Machine-learning estimates, not calculations

{"formula": "hexagonal K3P(10-10)/hexagonal WS2(0001) interface", "xc": "surrogate r2SCAN+rVV10", "work of separation per unit area [J m⁻²]": 0.4}
{"formula": "P213 PdGa(111) on P-31m InSiTe3(0001)", "xc": "surrogate r2SCAN+rVV10", "remark": "this method failed a lab check: work of separation", "work of separation per unit area [J m⁻²]": 1.3}
{"formula": "cubic LaRu2(100)/hexagonal WS2(0001) interface", "xc": "surrogate r2SCAN+rVV10", "remark": "this method failed a lab check: work of separation", "work of separation per unit area [J m⁻²]": 1.4}
{"formula": "P-6m2 WC(10-10) on I4mm BaSrTi2O6(110) [perovskite (100)]", "xc": "surrogate r2SCAN+rVV10", "remark": "this method failed a lab check: work of separation", "work of separation per unit area [J m⁻²]": 1.2}
{"formula": "bcc Cr(100)/cubic Mo3Si(111) interface", "xc": "surrogate r2SCAN+rVV10", "work of separation per unit area [J m⁻²]": 4.1}
{"formula": "hexagonal Ti2AlC(0001)/C15 PrPt2(111) interface", "xc": "surrogate r2SCAN+rVV10", "work of separation per unit area [J m⁻²]": 3.8}
{"formula": "trigonal TiTe2(0001)/tetragonal SnO(001) interface", "xc": "surrogate r2SCAN+rVV10", "remark": "this method failed a lab check: work of separation", "work of separation per unit area [J m⁻²]": 0.3}
{"formula": "Fe2P-type Pd2Si(0001)/bct In(001) interface", "xc": "surrogate r2SCAN+rVV10", "work of separation per unit area [J m⁻²]": 2.2}